Estimated by a model fitted to DFT

Q: What does surrogate r²SCAN+rVV10 give for a CaSO$_{4}$(100)/InN(0001)A junction?
A: The work of separation is 0.9 J/m².

Q: What does surrogate r²SCAN+rVV10 give for a LaTaO$_{4}$(100)/PbTi$_{3}$O$_{7}$(100) junction?
A: The work of separation is 1.3 J/m².

Q: What does surrogate r²SCAN+rVV10 give for a ZrSi(001)/Pd$_{2}$Ge(11$\bar{2}$1) junction?
A: The work of separation is 3 J/m².

Q: What does surrogate r²SCAN+rVV10 give for a NbPd$_{3}$(001)/Mo$_{2}$B(001) junction?
A: The work of separation is 5.9 J/m².

Task: estimate the surrogate r²SCAN+rVV10 result for a CrB(111)/NbAs$_{2}$(001) junction.
Answer: work of separation 3.5 J/m²

Q: What does surrogate r²SCAN+rVV10 give for a Nb$_{5}$Te$_{4}$(110)/LiGa(111) junction?
A: The work of separation is 0.6 J/m².

Q: What does surrogate r²SCAN+rVV10 give for an Al(111)/Nb$_{2}$Se(100) junction?
A: The work of separation is 1.9 J/m².

Q: What does surrogate r²SCAN+rVV10 give for P-31c Ti3O(10-10) on Pnma TcP3(100) (remark: this method failed a lab check: work of separation)?
A: The work of separation is 3.4 J/m².

Task: estimate the surrogate r²SCAN+rVV10 result for a Cr(110)/BaF$_{2}$(111) stack (remark: this method failed a lab check: a work of adhesion's change between two substrates).
Answer: work of separation 0.7 J/m²

Q: What does surrogate r²SCAN+rVV10 give for a Ge$_{4}$As$_{2}$Te$_{7}$(0001)/Li$_{2}$O(111) junction?
A: The work of separation is 0.3 J/m².

Q: What does surrogate r²SCAN+rVV10 give for an ErMg(110)/In(110) junction?
A: The work of separation is 2 J/m².

Q: What does surrogate r²SCAN+rVV10 give for Pm-3n Nb3Ge(110) on I41/amd Mo2N(101)?
A: The work of separation is 5.3 J/m².

Q: What does surrogate r²SCAN+rVV10 give for a PtSb(10$\bar{1}$1)/CuGaSe$_{2}$(110) junction (remark: this method failed a lab check: work of separation)?
A: The work of separation is 1.1 J/m².

Task: estimate the surrogate r²SCAN+rVV10 result for an Ir(001)/MoN-terminated MoN(11$\bar{2}$0) stack (remark: this method has passed no lab check, and failed one on pairs that react).
Answer: work of separation 4.4 J/m²

Task: estimate the surrogate r²SCAN+rVV10 result for Pm-3m PrCd(111) on Pnma P2O5(100) (remark: this method failed a lab check: work of separation).
Answer: work of separation 1 J/m²

Task: estimate the surrogate r²SCAN+rVV10 result for I4/mmm ZrAl3(101) on R-3m KBiS2(10-14) (remark: this method failed a lab check: work of separation).
Answer: work of separation 1.5 J/m²

Q: What does surrogate r²SCAN+rVV10 give for a PtSe$_{2}$(0001)/SrN$_{2}$O$_{6}$(111) junction (remark: this method failed a lab check: work of separation)?
A: The work of separation is 0.2 J/m².

Q: What does surrogate r²SCAN+rVV10 give for a HoRh(110)/Rb$_{2}$Te(110) junction (remark: this method failed a lab check: work of separation)?
A: The work of separation is 0.8 J/m².

Q: What does surrogate r²SCAN+rVV10 give for a Nb(110)/Cu$_{3}$NbS$_{4}$(110) junction (remark: this method failed a lab check: work of separation)?
A: The work of separation is 2.5 J/m².

Q: What does surrogate r²SCAN+rVV10 give for a Nb$_{5}$Si$_{3}$(100)/PtS(001) junction (remark: this method failed a lab check: work of separation)?
A: The work of separation is 3.6 J/m².

Q: What does surrogate r²SCAN+rVV10 give for Fm-3m ScB12(110) on Fd-3m YNi2(110)?
A: The work of separation is 4.9 J/m².

Q: What does surrogate r²SCAN+rVV10 give for a BiI$_{3}$(01$\bar{1}$2)/CsO(010) junction?
A: The work of separation is 0.5 J/m².

Q: What does surrogate r²SCAN+rVV10 give for La(111) on SiO2(101) (α-cristobalite structure) (remark: this method failed a lab check: a work of adhesion's change between two substrates)?
A: The work of separation is 0.3 J/m².

Q: What does surrogate r²SCAN+rVV10 give for an Ir(110)/ErSb(100) junction?
A: The work of separation is 3.2 J/m².

Task: estimate the surrogate r²SCAN+rVV10 result for a Ni$_{3}$Si(111)/FeNi$_{3}$(110) junction.
Answer: work of separation 4 J/m²

Q: What does surrogate r²SCAN+rVV10 give for a VIr$_{3}$(100)/TiRu(111) junction?
A: The work of separation is 5.4 J/m².

Q: What does surrogate r²SCAN+rVV10 give for a VB$_{2}$(10$\bar{1}$2)/hexagonal BN(0001) junction (remark: this method failed a lab check: work of separation)?
A: The work of separation is 0.8 J/m².

Q: What does surrogate r²SCAN+rVV10 give for I4/mcm Ba3SiO5(110) on P63mc GaN(11-20)?
A: The work of separation is 1.7 J/m².

Q: What does surrogate r²SCAN+rVV10 give for a BAs(111)B/Bi$_{2}$O$_{2}$Te(112) junction?
A: The work of separation is 1.8 J/m².

Task: estimate the surrogate r²SCAN+rVV10 result for a KAuO$_{2}$(011)/ZrSiO$_{4}$(100) junction.
Answer: work of separation 0.7 J/m²

Task: estimate the surrogate r²SCAN+rVV10 result for P4/nmm BaHCl(001) on F-43m TiPtGe(100).
Answer: work of separation 0.9 J/m²

Task: estimate the surrogate r²SCAN+rVV10 result for a Sr(001)/VSi$_{2}$(11$\bar{2}$1) stack (remark: this method has passed no lab check, and failed one on pairs that react).
Answer: work of separation 1.6 J/m²